These calculated values have been blurred a little, so none is exact

Formula, Space group, System, Method, Remark, Result
HfZrO₄, No. 7, "W-La pair (W_Hf–La_Hf), long-range-ordered alloy", approximate DFT-HSE06, -, E(1+/2+) - E_VBM 0.93 eV
diamond cubic Si, -, In-B pair (In_Si–B_Si), approximate DFT-HSE06, -, pairing energy for B_Si′ + In_Si× → (B_Si–In_Si)′ (> 0 is attractive) 0.29 eV
ZrSiO₄, No. 141, "interstitial Fe diffusion, zircon-type, +3 charge state, unpaired electrons: 5", approximate DFT-r2SCAN, -, migration barrier along [0 0 1] 0.81 eV
4H-SiC, P63mc, Ge on Si's site next to Mg on Si's site, approximate DFT-HSE06, -, E(2−/1−) - E_VBM 0.84 eV
baddeleyite-type HfO₂, -, vacancy-La pair (V_O–La_Hf), approximate DFT-HSE06, at or just beyond a band edge in HSE06, E(3−/2−) - E_VBM 5.49 eV
rutile SnO₂, No. 136, Sb-F pair (Sb_Sn–F_O), approximate DFT-HSE06, -, pairing energy for F_O• + Sb_Sn• → (F_O–Sb_Sn)•• (> 0 is attractive) -1.08 eV
alpha-quartz SiO₂, -, H-F pair (Hᵢ–F_O), approximate DFT-HSE06, the host may rearrange around F_O(0), pairing energy for neutral defects (> 0 is attractive) 4.75 eV
Y₃Al₅O₁₂, No. 230, "interstitial Zr diffusion, garnet, +4 charge state", approximate DFT-r2SCAN, "In r2SCAN a form with the displaced host atom further from the guest, or the host further rearranged, lies up to 0.2 eV below the lowest compact form", E_mig for 3D diffusion 2.38 eV